Estimates for ideal, clean interfaces

- Fm-3m KCl(100) on I-42d CuPN2(101): estimated r2SCAN+rVV10 W_sep 0.9 J/m^2